# Machine-learning estimates for real and hypothetical materials (not simulated directly)

With ML-r2SCAN shifted to the HSE06 gap, we obtain for Cs3Re4O4(PO4)3 (P-43m) an ideal solar cell efficiency η (thickness L = 0.5 μm, direct absorption) of 20 %.

With ML-r2SCAN+rVV10 shifted to the HSE06 gap, we obtain for Lu2TaI10 (Cm) an ideal solar cell efficiency η (thickness L = 0.5 μm, direct absorption) of 22 %.